crystal	symmetry	functional	enthalpy of formation [eV per atom]
NbVNi	P3m1	ML-r2SCAN	-0.1
GaGe3O7V	#186	ML-r2SCAN	-1.8